Machine-learning estimates, not calculations

According to ML-estimated r2SCAN+rVV10, the cubic Nb<sub>3</sub>Te(111)/trigonal SrZn<sub>2</sub>As<sub>2</sub>(0001) interface (remark: this method failed a lab check: work of separation) has a work of separation of 2.73 J/m². At the ML-estimated r2SCAN+rVV10 level, the cubic YRh<sub>2</sub>(110)/orthorhombic Ta<sub>3</sub>N<sub>5</sub>(001) interface (remark: this method failed a lab check: work of separation) shows a work of separation of 2.61 J/m². At the ML-estimated r2SCAN+rVV10 level, Fm-3m Fe3Al(100) on Pm-3m Ca3PN(100) (remark: this method failed a lab check: work of separation) shows a work of separation of 1.86 J/m². At the ML-estimated r2SCAN+rVV10 level, the hexagonal PtSb(10-10)/tetragonal PbBrF(001) interface (remark: this method failed a lab check: work of separation) shows a work of separation of 0.26 J/m².